Estimated by a model fitted to DFT

m-HfO2, Sn(Hf)–P(O)
functional: ML-estimated HSE06
binding energy for neutral pair from neutral constituents (positive means attraction): 0.69 eV

BN in F-43m, C on B's site next to Y on B's site
functional: ML-HSE06
binding energy for C(B)′ + Y(B)× -> (C(B)-Y(B))′ (positive means attraction): 1.19 eV

diamond cubic Si in Fd-3m, Ge on Si's site next to interstitial vanadium (V, which isn't a vacancy)
functional: estimated HSE06
binding energy for Ge(Si)× + vanadium(i)• -> (Ge(Si)-vanadium(i))• (positive means attraction): 0.06 eV

4H-SiC in P63mc, As on Si's site next to Y on C's site
functional: ML-HSE06
binding energy for neutral pair from neutral constituents (positive means attraction): 2.55 eV